Estimated by a model fitted to DFT

When the 1NN complex of Cl substituting for As with B at a site normally held by Ga in zinc-blende GaAs [F-43m] is calculated with ML-estimated HSE06 (remark: shallow levels aren't counted), the thermodynamic charge transition level (+2/0) from the valence band is 0.87 eV.

We ran ML-predicted HSE06 on a complex of La substituting for Al and a La interstitial in rhombohedral LaAlO3 and found that its binding energy (positive if they attract) (between neutral defects) is 0.84 eV.